Machine-learning estimates, not calculations

According to estimated HSE06, a complex of a Ta-on-Hf substitution and a Cu interstitial (Ta_Hf–Cu_i) in polar orthorhombic HfO2 (space group Pca2_1) has an E_bind (energy released on pairing) for Ta_Hf^-2 + Cu_i^-1 ⇌ (Ta_Hf-Cu_i)^-3 of 0.93 eV.
According to ML-estimated HSE06, P on Al's site next to Ti on Al's site in wurtzite AlN (space group P63mc) (remark: shallow levels aren't counted) has an E(+3/+2) - E_VBM of 2.34 eV.
According to ML-predicted HSE06, a complex of a Cl interstitial and a N interstitial (Cl_i–N_i) in cubic CaF2 has an E_bind (energy released on pairing) for E_F at midgap of 0.59 eV.
According to estimated HSE06, a complex of a Si-on-Al substitution and a Ni interstitial (Si_Al–Ni_i) in theta-Al2O3 has an E_bind (energy released on pairing) for E_F at the CBM of 1.06 eV.
According to ML-predicted HSE06, a complex of a Mg-on-Hf substitution and a Sb-on-Hf substitution (Mg_Hf–Sb_Hf) in monoclinic ordered Hf0.5Zr0.5O2 (space group Pc) (an ordered alloy) has an E_bind (energy released on pairing) for Mg_Hf^0 + Sb_Hf^+1 ⇌ (Mg_Hf-Sb_Hf)^+1 of 0.42 eV.
At the ML-predicted HSE06 level, Sr on Zr's site next to interstitial C in monoclinic ZrO2 (space group P21/c) shows an E_bind (energy released on pairing) for E_F at the CBM of -0.49 eV.
At the ML-predicted HSE06 level, a complex of a P-on-O substitution and a S-on-O substitution (P_O–S_O) in rhombohedral perovskite AlLaO3 (remark: shallow levels aren't counted) shows an E(+1/-1) - E_VBM of 2.7 eV.
According to ML-predicted HSE06, a complex of an As-on-Si substitution and a Li-on-Si substitution (As_Si–Li_Si) in low quartz (SiO2) has an E_bind (energy released on pairing) for E_F at the VBM of 0.09 eV.
According to ML-estimated r2SCAN, diffusion of interstitial Re in 3C-SiC (space group F-43m) (singly positive) has a migration barrier of 2.15 eV.
According to ML-estimated HSE06, C on O's site next to N on O's site in hexagonal La2O3 (space group P-3m1) has an E_bind (energy released on pairing) for E_F at midgap of 2.56 eV.
According to estimated HSE06, Re on Ga's site next to interstitial C in β-Ga2O3 (space group C2/m) (remark: shallow levels aren't counted) has an E(+1/0) - E_VBM of 3.4 eV.